ML estimates:

1. Sr<sub>3</sub>LaScS<sub>6</sub> (space group No. 167): ML-r2SCAN+rVV10 average phonon wavenumber 177 cm^-1
2. RbCaGd<sub>6</sub>Al<sub>3</sub>Ga<sub>4</sub> (space group No. 187): ML-r2SCAN meta-GGA dielectric loss factor ε″ at 633 nm wavelength 18.5
3. Ca<sub>10</sub>O (space group No. 12): ML-r2SCAN meta-GGA v<sub>l</sub> 4.65 km/s
4. Co<sub>3</sub>Al<sub>2</sub>Sn<sub>2</sub> (space group No. 71): ML-r2SCAN meta-GGA magnetization 0.097 T